Crystal & Symmetry & Method & Remark & Result \\
\hline
IrSb gate on a-ZrO$_{2}$ & - & ML-r²SCAN & a learned potential made the glass; this method failed a lab check & effective workfunction Φ$_{eff}$ 4.7 eV \\
tetragonal Ca$_{2}$Sc$_{3}$Ge$_{3}$ & I4/mmm & ML-r²SCAN & - & r2SCAN plasma frequency 1.3 eV \\
ScIn on amorphous ZrO2 & - & ML-r²SCAN & a learned potential made the glass; this method failed a lab check & effective workfunction Φ$_{eff}$ 3.6 eV \\
Cs2LiZnCoH6Au2 & P312 & ML-r²SCAN & - & hole effective mass m$_{h}$* 2.2 mₑ \\